Estimates, from a fitted model

Does anyone have the ML-estimated longitudinal sound velocity of Ga<sub>4</sub>MnPt<sub>3</sub> handy?
It's 4070 m/s.